Values estimated by a neural network for real and hypothetical materials (not simulated directly).

Compound; Symmetry; System; Theory; Remark; Result
AlIS; Pnma; (001) slab; ML-r2SCAN+rVV10; -; ionization potential 6.35 eV
CdKSb; P4/nmm; Cd-on-K antisite (Cd(K)); ML-r2SCAN+rVV10 with HSE06 band edges; further charges may be stable; charge-state transition level (0/-1) referenced to the VBM 0.29 eV
Re3Pd gate electrode on a-ZrO2, interfacial oxygen 7 nm⁻²; -; -; ML-r2SCAN; "a learned potential made the glass; this method failed a lab check"; effective work function (EWF) 5.13 eV
amorphous SiO2/HfO2 stack with an oxide layer whose cations are 75% lanthanum and 25% lithium; -; -; ML-r2SCAN; "a learned potential made the glass; this method failed a lab check; the HfO2 is largely crystalline"; change in threshold voltage -0.745 V
CrGaTe3; Pnma; Te-on-Ga antisite (Te(Ga)); ML-HSE06; further charges may be stable; charge-state transition level (0/-1) referenced to the VBM 0.66 eV
amorphous SiO2/HfO2 stack with an oxide layer whose cations are 50% tantalum and 50% zirconium; -; -; ML-r2SCAN; "a learned potential made the glass; this method failed a lab check; the HfO2 is largely crystalline"; change in threshold voltage -0.116 V
platinum containing dissolved cobalt at 500 kelvin; -; -; ML-r2SCAN; -; ΔG_seg at grain boundaries 0.04 eV
RhSc2Zn6; P-62m; -; ML-r2SCAN; -; estimated energy band gap 0.00 eV
Cs2NpF8; I4/mmm; -; ML-r2SCAN+U and HSE06; -; high-frequency dielectric constant 2.25
amorphous W47La41Al12 oxide; -; -; ML-r2SCAN; a learned potential made the glass; static dielectric constant ε0 14.5
MgCd2Te3; Cmc21; (130) surface; ML-r2SCAN+rVV10; -; surface energy per unit area 0.37 J/m²
Ga2GeS; P-4m2; neutral Ga-site vacancy (V(Ga)), μ_Ga at the Ga-rich limit; ML-r2SCAN; -; E_f 1.87 eV
P63/mmc Ru(10-10) on Fm-3m CaF2(111); -; -; ML-r2SCAN+rVV10 with HSE06 band edges; this method failed a lab check; n-SBH 3.58 eV
Mg0.3125Zn0.6875O/Al0.125Ga0.875N on Cd0.1875Zn0.8125O(10−10); -; -; ML-HSE06+SOC; this method failed a lab check; CBM of Al0.125Ga0.875N relative to Mg0.3125Zn0.6875O -0.02 eV
AlSc2Y; P4/mmm; neutral Al-site vacancy (V(Al)), μ_Al at the Al-rich limit; ML-r2SCAN; -; E_f 2.52 eV
AuCaFO; Cmme; Au-site vacancy (V(Au)); ML-r2SCAN with HSE06 band edges; further charges may be stable; charge-state transition level (0/-1) referenced to the VBM 0.20 eV